Calculated results with some random noise added

{"compound": "monoclinic HfO2", "system": "In on Hf's site next to Sc on Hf's site", "method": "approximate HSE06", "0/-1 level relative to the VBM [eV]": 0.62}
{"compound": "wurtzite AlN", "space_group": "P63mc", "system": "Hf atom occupying an Al site paired with a Zr atom occupying an Al site", "method": "approximate HSE06", "thermodynamic +1/0 level above the valence band [eV]": 3.77}